Approximate values from a learned model (not first-principles results):

When the (101) surface of Sr4Sb2Te [I-42d] is calculated with ML-r²SCAN+rVV10, the surface energy is 0.74 J/m². We ran ML-DFT-r2SCAN on the TaPd2–c-BN (001) interface and found that its interface energy is 4.11 J/m².